ML-r²SCAN predicts that tetragonal yttrium gadolinium platinum carbide (YGdPt4C4) in P4/mbm, #127 has a predicted VBM–CBM gap of 0.00 eV. ML-r²SCAN predicts that the (0001) facet of rhombohedral zirconium nickel carbide (Zr6Ni2C7) in R-3m, #166 has an E_vac − E_F of 4.52 eV. ML-r²SCAN gives the (101) surface of PoO2 in Ima2 a surface energy per unit area of 0.50 J/m². ML-r²SCAN+rVV10 gives C2H6GaF4N5 in P1 a m_e* of 2.8 mₑ. ML-r²SCAN+rVV10 with HSE06 band edges predicts that a ScAl3(100) (Pm-3m) contact to Bi2GeTe4(0001) (R-3m) (remark: this method failed a lab check) has an electron injection barrier of -0.50 eV. ML-r²SCAN with HSE06's shift predicts that amorphous Zn0.48P0.38Ga0.08W0.06O1.73 (remark: a learned potential made the glass; this method failed a lab check) has a predicted Tauc bandgap E_g of 4.72 eV. ML-r²SCAN predicts that YSbO2S in P21/m has an effective mass (holes) of 0.82 mₑ. ML-HSEsol predicts that MgGa4Te7 in P21 has a predicted VBM–CBM gap of 1.65 eV. ML-r²SCAN+rVV10 predicts that the (112) facet of orthorhombic potassium lanthanum silver sulfide (KLa2AgS4) in Cmcm, #63 has an ionization potential (IP) of 4.79 eV. ML-r²SCAN with HSE06 band edges gives fluorine substituting for oxygen in monoclinic copper niobium oxide (CuNb3O8) in P21/c, #14 (at the defect's most favorable μ limit) (remark: further charges may be stable) a defect formation energy E^f for a mid-gap Fermi level of 1.17 eV. ML-r²SCAN predicts that an amorphous SiO2/HfO2 gate stack with 10.9×10¹⁴ cations/cm² in its GeO_x dipole layer (remark: a learned potential made the glass; this method failed a lab check; the HfO2 is largely crystalline) has a ΔVt of -0.060 V. ML-r²SCAN+rVV10 predicts that monoclinic C5H5AgP2O2 in P21/c, #14 has a m_e* of 2.60 mₑ. ML-r²SCAN+rVV10 gives cubic lithium palladium antimonide (Li3Pd4Sb) in Im-3m, #229 a G of 30.5 GPa. an ML model of the study of adsorption in HSE06+D4 (starting from r²SCAN's structures) predicts that the (110) surface of Hf2C3 in I-43d has an adsorption energy of oxygen from HSE06 with the D4 dispersion correction of -2.44 eV. ML-r²SCAN+rVV10 predicts that NHS2O4F2 in P21 has a m_e* of 0.65 mₑ. ML-r²SCAN+rVV10 gives SnTiS4 in Pmma a predicted VBM–CBM gap of 0.05 eV. ML-r²SCAN predicts that HfMnGe in P4/nmm has a G of 79 GPa. ML-r²SCAN+rVV10 predicts that amorphous As0.37Te0.14Se0.29S0.2 (remark: a learned potential made the glass) has a formation energy of -0.01 eV/atom. ML-r²SCAN with HSE06 band edges gives S on P's site in MoFe2P12 in Pbcn (remark: further charges may be stable) an ε(+1/0) − E_v of 0.59 eV. ML-r²SCAN+rVV10 predicts that amorphous Pb0.32Hf0.25Nb0.23Ta0.2O1.895 (remark: a learned potential made the glass) has an E of 66 GPa. ML-r²SCAN gives monoclinic N2TeO5 in C2/c, #15 a static dielectric constant of 15.1. ML-r²SCAN gives a neutral missing palladium atom in hexagonal BaPd3Cu2 intermetallic in P6/mmm, #191 (under palladium-rich conditions) a formation enthalpy of 1.29 eV. an ML model of a dielectric-dependent hybrid with spin–orbit coupling gives KTaO3/NaNb0.75Sb0.25O3 on SrHfO3(001) (remark: this method failed a lab check) a valence band lineup (first layer measured from the second layer) of 0.00 eV. ML-HSEsol predicts that Mg4CdTe5 in I-4 has an ion-clamped dielectric constant of 5.39.